# ML estimates

Calculations on the (110) surface of AlSI [P213] with ML-DFT-r2SCAN yield a surface formation energy of 0.13 J/m^2. With ML-r2SCAN+rVV10, we obtain for an AlTe₃W₃(112̄0) slab [P6₃/m] a surface formation energy of 0.27 J/m^2. Calculations on a Ba₅O₁₈Rh₆(110) slab [Im3̄] with ML-DFT-r2SCAN yield a surface formation energy of 0.87 J/m^2. With ML-DFT-PBEsol, we obtain for the (10-11) surface of Pu2CSb [P63/mmc] a surface formation energy of 1.14 J/m^2. With ML-DFT-r2SCAN, we obtain for an Al₃MnTa₂(101̄1) slab [R3̄m] a surface formation energy of 2.23 J/m^2. With ML-r2SCAN+rVV10, we obtain for the (110) surface of Sr3BiBr3 [Pm-3m] a surface formation energy of 0.49 J/m^2. Calculations on the (10-3) surface of ZnAl [Cm] with ML-DFT-r2SCAN yield a surface formation energy of 0.82 J/m^2. With ML-DFT-r2SCAN, we obtain for the (012) surface of ReZnGe [Pnma] a surface formation energy of 1.29 J/m^2. With ML-DFT-r2SCAN, we obtain for an AuGe₃Te₄(010) slab [Imm2] a surface formation energy of 0.20 J/m^2. Calculations on a CoLaSi(001) slab [Pnma] with ML-DFT-r2SCAN yield a surface formation energy of 0.99 J/m^2. Calculations on a Li₈Te₁₂Th₃Zr(102̄) slab [P2] with ML-DFT-r2SCAN yield a surface formation energy of 0.33 J/m^2. With ML-DFT-r2SCAN, we obtain for the (0001) surface of Li4HfGa2 [R-3m] a surface formation energy of 0.53 J/m^2. Calculations on a GaN₆Pa₂Ta(001) slab [P2₁/c] with ML-DFT-r2SCAN yield a surface formation energy of 1.42 J/m^2. With ML-DFT-r2SCAN, we obtain for a N₁₃Sc₅SiZn₁₀(201) slab [C2] a surface formation energy of 1.45 J/m^2. With ML-DFT-r2SCAN, we obtain for the (100) surface of Hf4Pd4InSn3 [P-43m] a surface formation energy of 1.60 J/m^2. With ML-DFT-PBEsol, we obtain for a Cs₇Pd₃(111) slab [Pmc2₁] a surface formation energy of 0.12 J/m^2. Calculations on a Ge₂Mo₃(0001) slab [R3̄m] with ML-DFT-r2SCAN yield a surface formation energy of 1.44 J/m^2. With ML-r2SCAN+rVV10, we obtain for a H₁₇Si₁₀(010) slab [P1̄] a surface formation energy of 0.11 J/m^2. Calculations on a HfMnSi₂(001) slab [Immm] with ML-DFT-PBEsol yield a surface formation energy of 2.35 J/m^2. With ML-DFT-r2SCAN, we obtain for an Au₂Mg₂O₉RuSi(001) slab [P1̄] a surface formation energy of 0.65 J/m^2. Calculations on the (13-2) surface of Mg15Hf16RuO48 [P1] with ML-DFT-r2SCAN yield a surface formation energy of 1.44 J/m^2. Calculations on a PdS₂SeY₄(010) slab [P2/m] with ML-DFT-r2SCAN yield a surface formation energy of 0.78 J/m^2. With ML-DFT-r2SCAN, we obtain for a GaN₅Si₃(101̄3) slab [P6̄] a surface formation energy of 1.99 J/m^2. With ML-DFT-r2SCAN, we obtain for the (121) surface of V3Ni4Pt2 [Immm] a surface formation energy of 2.33 J/m^2.